tetragonal Hf6Mn3Ru2Rh10 [P4/mmm] | ML-r²SCAN | fractional change in magnetic moment per fractional change in volume 0.45
monoclinic Cu2Si4O9 [P2_1/c] | ML-r2SCAN+U | magnetic energy difference ΔE = E_other − E_FM (lowest-energy other order) -1 meV per magnetic atom
PdSc2Lu [Cmmm] | ML-r²SCAN | product of electrical resistivity ρ and carrier mean free path λ 18.7 ×10⁻¹⁶ Ω m²
orthorhombic Sb18H16I2 [Pmn2_1] | ML-r2SCAN+rVV10 | predicted E_g^dir 1.34 eV